Values estimated by a neural network for materials that may not exist (not calculations)

We ran ML-DFT-r2SCAN on Ba₃PtZn₂ (Pnma) and found that its unscreened plasma energy of free electrons is 1.8 eV.

We ran ML-DFT-HSE06 on LaTeCl (P63mc) and found that its estimated least direct gap with spin-orbit coupling is 2.3 eV.

We ran ML-DFT-r2SCAN on Nb6FeCu6BrO9 (Fm-3m) and found that its magnetisation is 0.04 T.

When La₆AuAg (I4/mmm) is calculated with ML-DFT-r2SCAN, the interband ε2 (0.5 eV) is 79.

When ZnHf(BO₃)₂ (R-3) is calculated with ML-DFT-HSE06, the estimated least direct gap is 6.7 eV.

When KSr2YBr8 (P2/m) is calculated with ML-r2SCAN+rVV10 shifted to the HSE06 gap, the refractive index at 589 nm is 1.8.

We ran ML-r2SCAN+U shifted to the HSE06 gap on Ti2MnV2O11 (P-1) and found that its onset of direct absorption at 10 per μm is 3.7 eV.

We ran ML-DFT-r2SCAN on Ba₄Zn₄N (I4/mmm) and found that its daylight through a 10 nm film is 49 %.

When ScFe3Sb4O16 (Cmm2) is calculated with ML-r2SCAN+U, the density is 5.9 g/cm³.

When Ba₂CaZn₂Se₆ (P1) is calculated with ML-r2SCAN+rVV10 shifted to the HSE06 gap, the Abbe number is 8.

We ran ML-DFT-r2SCAN on Ti(SbS4)F (C2/c) (at 300 K) and found that its lattice thermal conductivity in 100 nm grains is 2.2 W/(m K).

We ran ML-r2SCAN+rVV10 on amorphous Ge37Sb9S54 (remark: a learned potential made the glass) and found that its mean bond length is 2.36 Å.

When NiZrTe (P4/nmm) is calculated with ML-DFT-r2SCAN, the colour CIELAB (L*) is 71.

When Sr₂OICl (C2/m) is calculated with ML-r2SCAN+rVV10 shifted to the HSE06 gap, the efficiency of an ideal solar cell 0.5 μm thick by direct absorption is 0 %.

We ran ML-r2SCAN+rVV10 on Ag14Mn2Se9 (P-1) and found that its volume is 21 Å³ per atom.

When Hg0.1875Cd0.8125S0.75Te0.25/Al0.9375Ga0.0625As0.75Sb0.25 on In0.1875Al0.8125Sb(001) is calculated with ML-HSE06 with spin–orbit coupling, the estimated second layer's gap is 0.8 eV.

When Mg₂SiO₄ (P6₃cm) is calculated with ML-DFT-r2SCAN, the ionic permittivity is 5.

We ran ML-DFT-r2SCAN on ErZn₃Ni₉Sn₆S₃ (R-3) and found that its daylight through a 10 nm film is 25 %.

When (C12H14N2)Br2 (P-1) is calculated with ML-DFT-r2SCAN, the Debye temperature is 257 K.

When Sr₂₄Pa₁₅SbO₆₄ (R3m) is calculated with ML-DFT-r2SCAN, the net moment is 0.00 μB per atom.

We ran ML-r2SCAN with spin–orbit coupling on C₁₂H₂₆Br₂N₂O₂ (P-1) and found that its conduction spin splitting coefficient α is 0.000 eV Å.

When RbRh₂As₂ (Ima2) is calculated with ML-DFT-r2SCAN, the permittivity at 633 nm (ε1) is 7.

When cubic LiBr (100)/cubic BaSnO₃ (100), lattice match 2 is calculated with ML-r2SCAN+rVV10, the shortest distance across is 2.0 Å.

When CaRuGe₃ (I4mm) is calculated with ML-DFT-r2SCAN, the permittivity at 633 nm (ε1) is -8.